Surrogate-model predictions

When a film of rhombohedral Bi<sub>2</sub>Se<sub>3</sub>(0001) on tetragonal AuBr(001) is calculated with ML-estimated r2SCAN+rVV10, the work of separation is 0.2 J/m².
When a film of tetragonal TiAl<sub>3</sub>(001) on cubic GaAs(100) is calculated with ML-estimated r2SCAN+rVV10 (remark: this method failed a lab check: work of separation), the work of separation is 2.6 J/m².
We ran ML-estimated r2SCAN+rVV10 on a film of hexagonal InGaO<sub>3</sub>(10-10) on monoclinic Ag<sub>2</sub>SiS<sub>3</sub>(10-1) and found that its work of separation is 0.7 J/m².
When a film of tetragonal Sn(100) on monoclinic BiSe<sub>2</sub>(100) is calculated with ML-estimated r2SCAN+rVV10 (remark: this method failed a lab check: work of separation), the work of separation is 0.8 J/m².